Surrogate-model predictions

compound, functional, remark, ideal work of separation [J/m²]
P213 PdGa(111) on Fm-3m Au(111), ML-estimated r2SCAN+rVV10, -, 2.4
film of P6₄22 TaSi₂(0001) on Fd3̄m ScNi₂(111), ML-estimated r2SCAN+rVV10, -, 5.3
Pmmn Cu3Al(001) on R-3m NaTmS2(0001), ML-estimated r2SCAN+rVV10, this method failed a lab check: work of separation, 0.6
Im-3m Li(110) on Im-3m Ra(100), ML-estimated r2SCAN+rVV10, -, 0.5
film of Pbcn W₂C(101) on C2 Ni₅Ge₃(100), ML-estimated r2SCAN+rVV10, -, 4.7
Pnma CoB(110) on P4/nmm BiOCl(001), ML-estimated r2SCAN+rVV10, this method failed a lab check: work of separation, 0.7
film of Pm3̄m KMgF₃(110) on Fm3̄m BaO(100), ML-estimated r2SCAN+rVV10, -, 0.4
Pm-3n Cr3Si(100) on P63/mmc Ho(10-10), ML-estimated r2SCAN+rVV10, -, 3.6